SrZn2O3 in Immm, orthorhombic, Cl atom occupying an O lattice site by ML-hybrid DFT (HSE06) (remark: further charges may be stable) → donor level (1+/0) above E_v 3.0 eV
SiC2N4(110)/Ar(110) by ML-r²SCAN+rVV10 with HSE06 band edges → VBO (SiC2N4 relative to Ar) 3.5 eV
amorphous Si0.8Al0.2O1.312N0.392 by ML-DFT (r2SCAN) (remark: a learned potential made the glass) → formation energy per atom (ΔE_f) -2.4 eV atom⁻¹
CaBe3Se4 in R3m, rhombohedral by ML-DFT (r2SCAN) → ion-clamped dielectric constant (r²SCAN) 5.3